AlAs0.3125Sb0.6875/InAs0.375P0.625 heterostructure, pseudomorphic on GaSb(110) by ML-HSE06 + spin-orbit coupling (remark: this method failed a lab check) -> hole barrier from the first layer into the second 0.26 eV